Surrogate-model predictions

Crystal; Theory; Remark; Result
P42/mnm TaO2 (101)/Fd-3m LiZn (111) interface; ML-estimated r2SCAN+rVV10; -; ideal work of separation (W_sep) 1.4 J m-2
Pm-3m TlCl (100)/Fm-3m NaCl (110) interface; ML-estimated r2SCAN+rVV10; -; ideal work of separation (W_sep) 0.2 J m-2
Fm-3m Pt (110)/Fm-3m Li2S (111) interface; ML-estimated r2SCAN+rVV10; this method failed a lab check: work of separation; ideal work of separation (W_sep) 1.5 J m-2
Fm-3m Au (111)/Fddd RuGa2 (010) interface; ML-estimated r2SCAN+rVV10; this method failed a lab check: work of separation; ideal work of separation (W_sep) 2.7 J m-2
R32 Ni3S2 (10-11)/Pnma Ir3Si4 (100) interface; ML-estimated r2SCAN+rVV10; -; ideal work of separation (W_sep) 2.1 J m-2
P42/mnm RuO2 (110)/Cmcm CaAg (010) interface; ML-estimated r2SCAN+rVV10; -; ideal work of separation (W_sep) 3 J m-2
F-43m Li2AgSb(110) on Fm-3m PbTe(110); ML-estimated r2SCAN+rVV10; -; ideal work of separation (W_sep) 1 J m-2
CoAl(110) on Na2O(110) (antifluorite structure); ML-estimated r2SCAN+rVV10; this method failed a lab check: a work of adhesion's change between two substrates; separation work 1.3 J m-2
P63/mmc SrIn2P2 (0001)/P-3m1 CaMg2Bi2 (0001) interface; ML-estimated r2SCAN+rVV10; -; ideal work of separation (W_sep) 1.1 J m-2
Pm-3m NbIr3(100) on Im-3m Mo(100); ML-estimated r2SCAN+rVV10; -; ideal work of separation (W_sep) 5.5 J m-2
Pm-3m Cu3Au (111)/P63mc PbI2 (0001) interface; ML-estimated r2SCAN+rVV10; this method failed a lab check: work of separation; ideal work of separation (W_sep) 0.4 J m-2
Zr(0001) on Sb2O3(100) (valentinite structure); ML-estimated r2SCAN+rVV10; this method failed a lab check: a work of adhesion's change between two substrates; separation work 1.4 J m-2
F-43m AlP (100)/Fd-3m Ge (110) interface; ML-estimated r2SCAN+rVV10; -; ideal work of separation (W_sep) 1.8 J m-2
R-3m PtCoO2 (01-12)/R32 Ni3S2 (01-12) interface; ML-estimated r2SCAN+rVV10; -; ideal work of separation (W_sep) 2.1 J m-2
Fd-3m LaNi2 (110)/Pm-3n W (110) interface; ML-estimated r2SCAN+rVV10; -; ideal work of separation (W_sep) 4.2 J m-2
Pm-3m PaIr3 (100)/P63/mmc Cr2AlC (0001) interface; ML-estimated r2SCAN+rVV10; -; ideal work of separation (W_sep) 5.5 J m-2
Cmce KO (010)/F-43m BP (100) interface; ML-estimated r2SCAN+rVV10; -; ideal work of separation (W_sep) 3.3 J m-2
Im-3m Mo(111) on Pm-3m NdHg(110); ML-estimated r2SCAN+rVV10; -; ideal work of separation (W_sep) 3 J m-2
Pnnm Pd2B (101)/Pnma LaYO3 (110) interface; ML-estimated r2SCAN+rVV10; this method failed a lab check: work of separation; ideal work of separation (W_sep) 1.2 J m-2
Fm-3m Cu (110)/P3121 GeO2 (01-11) interface; ML-estimated r2SCAN+rVV10; this method failed a lab check: work of separation; ideal work of separation (W_sep) 2.2 J m-2
Im-3m Cs (110)/Fm-3m TiN (100) interface; ML-estimated r2SCAN+rVV10; -; ideal work of separation (W_sep) 0.3 J m-2
P-6m2 WN (10-10)/R3m NiS (11-20) interface; ML-estimated r2SCAN+rVV10; -; ideal work of separation (W_sep) 1 J m-2
P63/mmc Ta2GaC (0001)/I41/a SrMoO4 (001) interface; ML-estimated r2SCAN+rVV10; this method failed a lab check: work of separation; ideal work of separation (W_sep) 1.8 J m-2
Pmc21 InGaN2 (100) [wurtzite (11-20)]/F-43m InP (110) interface; ML-estimated r2SCAN+rVV10; -; ideal work of separation (W_sep) 1.4 J m-2